Q: What does ML-r²SCAN+D3 give for amorphous Ge13Ga6Se60H21 (remark: a learned potential made the glass)?
A: The per-atom formation energy is -0.4 eV/atom.

Q: What does ML-DFT (r2SCAN) give for glassy Si0.43Mg0.33Sr0.24O1.43 (remark: a learned potential made the glass)?
A: The per-atom formation energy is -3.1 eV/atom.

Q: What does ML-DFT (r2SCAN) give for amorphous Ta oxynitride with 12% N (remark: a learned potential made the glass)?
A: The per-atom formation energy is -2.5 eV/atom.

Q: What does ML-DFT (r2SCAN) give for amorphous Al54Sr33Si13 oxide (remark: a learned potential made the glass)?
A: The per-atom formation energy is -3.2 eV/atom.

Q: What does ML-DFT (r2SCAN) give for glassy silicon aluminum strontium oxynitride (Si0.58Al0.36Sr0.06O1.324N0.291) (remark: a learned potential made the glass)?
A: The per-atom formation energy is -2.6 eV/atom.

Q: What does ML-DFT (r2SCAN) give for amorphous Al54As30Ta16 oxide (remark: a learned potential made the glass)?
A: The per-atom formation energy is -2.7 eV/atom.

Task: estimate the ML-DFT (r2SCAN) result for amorphous Si64Sc18Mg18 oxide (remark: a learned potential made the glass).
Answer: per-atom formation energy -3.0 eV/atom

Task: estimate the ML-DFT (r2SCAN) result for glassy La0.58Si0.26Sc0.08Al0.08O1.63 (remark: a learned potential made the glass).
Answer: per-atom formation energy -3.5 eV/atom

Q: What does ML-r²SCAN+D3 give for glassy Se0.49As0.21Te0.13Sb0.12Ge0.05 (remark: a learned potential made the glass)?
A: The per-atom formation energy is -0.1 eV/atom.

Task: estimate the ML-r²SCAN+D3 result for glassy S0.55Ga0.22Sb0.13Ge0.1 (remark: a learned potential made the glass).
Answer: per-atom formation energy -0.4 eV/atom

Q: What does ML-DFT (r2SCAN) give for amorphous Sb93Mg7 oxide (remark: a learned potential made the glass)?
A: The per-atom formation energy is -1.8 eV/atom.

Q: What does ML-DFT (r2SCAN) give for glassy Si0.57Y0.33La0.1O1.78 (remark: a learned potential made the glass)?
A: The per-atom formation energy is -3.3 eV/atom.